# Learned estimates of DFT results for possibly hypothetical materials (not calculations)

[ML-HSE06] SrLi2SiO4 [C2/c], substitutional arsenic on the oxygen site (As_O) (remark: further charges may be stable): acceptor level (0/-) above Ev = 3.6 eV
[ML-r²SCAN] Cs2BaHgF6 [Fm-3m]: effective mass of a hole (m*h) = 1.9 mₑ